Rough figures, taken from calculations and perturbed at random.

The short answer is that the approximate r²SCAN lowest calculated energy vs. the NN pair (charge -1, separation 4.48 Å) for N on O's site next to Ti on Hf's site in HfZrO4 (Pc, an ordered alloy) is 0.10 eV.
With approximate r²SCAN, the lowest calculated energy vs. the NN pair (charge 0, separation 4.36 Å) for substitutional Al on the Si site adjacent to substitutional F on the O site in zircon (ZrSiO4) is about 0.78 eV.
The approximate r²SCAN prediction for the lowest calculated energy vs. the NN pair (charge -2, separation 3.23 Å) of substitutional S on the N site adjacent to a Ga vacancy in GaN (remark: S_N–v_Ga can rearrange into a lower defect) is about 1.66 eV.
The short answer is that the approximate r²SCAN lowest calculated energy vs. the NN pair (charge +1, separation 3.74 Å) for substitutional In on the Ga site adjacent to substitutional O on the N site in GaN is 0.2 eV.
The approximate r²SCAN number for the lowest calculated energy vs. the NN pair (charge +2, separation 4.56 Å) of substitutional Mg on the Zn site adjacent to substitutional Sn on the Zn site in ZnO is -0.30 eV.
The approximate r²SCAN number for the lowest calculated energy vs. the NN pair (charge +1, separation 4.7 Å) of B on Ga's site next to Se on As's site in zinc-blende GaAs (F-43m) is about -0.41 eV.
The lowest calculated energy vs. the NN pair (charge 0, separation 4.4 Å) that approximate r²SCAN assigns to B on C's site next to P on Si's site in 4H-SiC (P63mc) is 0.8 eV.
Our approximate r²SCAN estimate of the lowest calculated energy vs. the NN pair (charge +2, separation 3.64 Å) for O on N's site next to Zr on Al's site in wurtzite AlN (P63mc) is -0.1 eV.
Q: What is the approximate r²SCAN lowest calculated energy vs. the NN pair (charge +2, separation 3.56 Å) for O on a lattice site adjacent to Sn on a lattice site in cubic diamond (C)? A: 2.6 eV.
The approximate r²SCAN lowest calculated energy vs. the NN pair (charge 0, separation 4.59 Å) for N on O's site next to Zr on La's site in hexagonal La2O3 (P-3m1) is about 0.4 eV.
The approximate r²SCAN lowest calculated energy vs. the NN pair (charge +3, separation 3.45 Å) for substitutional Sb on the Ge site adjacent to an O vacancy in argutite (GeO2) is -1.24 eV.
